Estimates, from a fitted model

# ML-estimated rigidity modulus [gigapascals]; ML-estimated volume per atom [Å³]; ML-estimated thermal conductivity [W/m·K]; ML-estimated compression modulus [GPa]
C1 Nb2 Ru1, 115, 13.68, 28.1, 257
As2 F6, 7.0, 16.48, 1.29, 9.1
Al2(SrSi)3, 34.7, 26.2, 6.6, 52
Mo3 O4, 63, 11.40, 8.1, 176
Ga1 Si1 Zr2, 77, 18.61, 18.4, 119
As1 Na1, 13.5, 24.3, 1.38, 26.3
In2Mn, 35.3, 20.8, 10.4, 52
Ba0.92Ni4Sb9.8Sn2.2, 41.7, 23.6, 11.7, 77